Values estimated by a neural network for possibly hypothetical materials (not first-principles results).

Crystal  Space group  Case  Method  Remark  Result
Cd3O(SO4)2  Cmcm  -  ML-r²SCAN shifted to the HSE06 gap  -  Abbe number 55.4
CaTl2F8  P21/c  interstitial F  ML-HSE06 hybrid DFT  further charges may be stable  donor level (+1/0) below Ec 3.13 eV
trigonal silica  P3221, no. 154  P_Si  ML-HSE06 hybrid DFT  further charges may be stable  donor level (+1/0) below Ec 1.64 eV
FeScVO6  P-31c  -  ML-r²SCAN+U shifted to the HSE06 gap  -  predicted E_onset − Eg 0.123 eV